Compound  Space group  Case  Functional  Remark  Result
Y2Au4O9  P-3c1  temperature: 300  ML-r2SCAN  -  directionally averaged lattice thermal conductivity κl at 300 K for a monoisotopic composition (Peierls–Boltzmann equation, r2SCAN) 5.8 W m⁻¹ K⁻¹
GexHf1−xO2 (x = 0.7) in contact with Ge  -  -  ML-r2SCAN with hybrid band edges  a learned potential made the glass; this method failed a lab check  conduction band offset (Ge0.7Hf0.3O2 relative to Ge) 1.79 eV
InxAl1−xSb (x = 0.375)/InxAl1−xSb (x = 0.75), (110) orientation, at the in-plane lattice constant of InP  -  -  ML-HSE06 + spin-orbit coupling  this method failed a lab check  conduction band offset (In0.75Al0.25Sb relative to In0.375Al0.625Sb) -0.19 eV
CoNi2Sn2Te2  C2/m  (010) surface  an ML model of the study of adsorption in HSE06+D4 (starting from r2SCAN's structures)  -  OH adsorption energy (HSE06+D4) 0.01 eV
YPb2 in contact with Si(110), with interfacial Ge  -  -  ML-r2SCAN  -  interfacial energy γ 0.49 J/m2
Sr2La2CuMnO8  P4/mmm  -  ML-r2SCAN, quasi-harmonic to first order  -  r2SCAN-calculated average linear thermal expansivity at T = 300 K 12.9 ppm/K
orthorhombic IrRu3Rh2O12  Pmc2_1, orthorhombic  -  ML-r2SCAN  -  estimated Eg 0.00 eV
Nb(110)–ML MoS2 interface  -  -  ML-r2SCAN+rVV10  -  unrelaxed work of adhesion 2.29 J/m2